Machine-learning estimates, not calculations

At the ML-estimated r2SCAN+rVV10 level, P63/mmc Ti2GaC(0001) on I4/mmm TaNi2(001) shows an interface separation energy of 4.95 J m-2.

At the ML-estimated r2SCAN+rVV10 level, PtSn (101̄0) (P6₃/mmc) with a Mg (101̄0) (P6₃/mmc) overlayer shows an interface separation energy of 1.99 J m-2.

At the ML-estimated r2SCAN+rVV10 level, I4/mmm TiGa3(112) on P-6m2 LiPd(10-10) shows an interface separation energy of 2.99 J m-2.

At the ML-estimated r2SCAN+rVV10 level, Nb (100) (Im3̄m) with a TiSi (210) (Pnma) overlayer shows an interface separation energy of 3.48 J m-2.

According to ML-estimated r2SCAN+rVV10, Cmcm NbB(010) on P4/mmm NbIr(110) has an interface separation energy of 5.11 J m-2.

At the ML-estimated r2SCAN+rVV10 level, ZnO (112̄0) (P6₃mc) with a LuS (100) (Fm3̄m) overlayer (remark: this method failed a lab check: work of separation) shows an interface separation energy of 2.26 J m-2.

According to ML-estimated r2SCAN+rVV10, P-6m2 WN(10-12) on P-6m2 MoC(10-10) has an interface separation energy of 6.87 J m-2.

At the ML-estimated r2SCAN+rVV10 level, YPd₃ (100) (Pm3̄m) with a LiTl (110) (Pm3̄m) overlayer shows an interface separation energy of 2.49 J m-2.

According to ML-estimated r2SCAN+rVV10, Y₂BiO₂ (101) (I4/mmm) with a FeNi₃ (110) (Pm3̄m) overlayer has an interface separation energy of 1.74 J m-2.

According to ML-estimated r2SCAN+rVV10, AgLaOS (102) (P4/nmm) with a LaSF (001) (P4/nmm) overlayer has an interface separation energy of 1.23 J m-2.

At the ML-estimated r2SCAN+rVV10 level, SrPd₅ (0001) (P6/mmm) with a PrHg (110) (Pm3̄m) overlayer shows an interface separation energy of 3.48 J m-2.

At the ML-estimated r2SCAN+rVV10 level, Cu (100) (Fm3̄m) with a Bi₂Ir₂O₇ (110) (Fd3̄m) overlayer shows an interface separation energy of 1.86 J m-2.

At the ML-estimated r2SCAN+rVV10 level, ZrRh₃ (110) (Pm3̄m) with a Mg (0001) (P6₃/mmc) overlayer shows an interface separation energy of 3.42 J m-2.

According to ML-estimated r2SCAN+rVV10, Sr₂TiO₄ (001) (I4/mmm) with a W₂C (111) (Pbcn) overlayer (remark: this method failed a lab check: work of separation) has an interface separation energy of 1.48 J m-2.

At the ML-estimated r2SCAN+rVV10 level, P63/mmc AuSn(10-10) on P-31c Ti6O(10-10) shows an interface separation energy of 3.25 J m-2.

According to ML-estimated r2SCAN+rVV10, ScNiSb (100) (F4̄3m) with a MnAl (001) (P4/mmm) overlayer (remark: this method failed a lab check: work of separation) has an interface separation energy of 2.77 J m-2.